Output of a DFT surrogate.

[ML-r2SCAN+rVV10] GeP3Se6 (01-12) [R3]: E_surf = 0.22 J/m^2
[ML-r²SCAN] LaAcCa2O5 (100) [Cc]: E_surf = 0.93 J/m^2
[ML-r2SCAN+D4] K2NaCl3 [P-3m1], (0001) surface: E_surf = 0.26 J/m^2
[ML-r²SCAN] NaCu5V2S8 [P-42m], (111) surface: E_surf = 0.47 J/m^2
[ML-r²SCAN] CoNi4Ir (001) [Amm2]: E_surf = 2.43 J/m^2
[ML-r²SCAN] La2MnN4 (021) [Pnma]: E_surf = 0.92 J/m^2
[ML-r²SCAN] Sc3As2Se (110) [I4/mmm]: E_surf = 0.64 J/m^2
[ML-r2SCAN+rVV10] Fr2NaAlP2 (010) [Ibam]: E_surf = 0.19 J/m^2